Machine-learning estimates, not calculations

formula; case; theory; result
4H-SiC; Pt on C's site next to S on C's site; estimated HSE06; energy lowering upon pairing, Pt_C(0) + S_C(+2) → Pt_C–S_C(+2) 0.31 eV
polar orthorhombic HfO2; C at a site normally held by Hf as a nearest neighbour of a single P atom replacing Hf; surrogate HSE06; pair binding energy at total charge +1 1.27 eV